{"compound": "Au1 Ga1 Zn1", "space_group": "P4/nmm", "system": "(001) surface plane", "method": "ML-r2SCAN", "vacuum work function [eV]": 4.39}
{"compound": "amorphous Zn0.65Ga0.22In0.13Ox", "method": "ML-r2SCAN+rVV10", "remark": "a learned potential made the glass", "mass per unit volume [g cm⁻³]": 5.66}
{"compound": "ThMoB4", "space_group": "Cmmm", "system": "(110) surface", "method": "ML-vdW-DF-cx", "vacuum work function [eV]": 3.82}
{"compound": "B1 In1 O3", "space_group": "R-3c", "system": "Cl-for-O substitution (Cl_O), growth conditions giving the lowest defect formation energy", "method": "ML-r2SCAN with HSE06 band edges", "remark": "further charges may be stable", "formation energy with the Fermi level at midgap [eV]": 1.94}